Li at an interstitial site in CaGeO3 (Pnma, orthorhombic) was studied in ML-r²SCAN with HSE06 band edges (remark: further charges may be stable), where its trap depth E_c − E_t (+/0) equals 0.00 eV.